Neural-network predictions for possibly hypothetical materials (not simulated directly):

| crystal | space group | method | CBM effective mass [m0] |
|---|---|---|---|
| SrNiO2 | Pna21 | ML-DFT (r2SCAN) | 6.5 |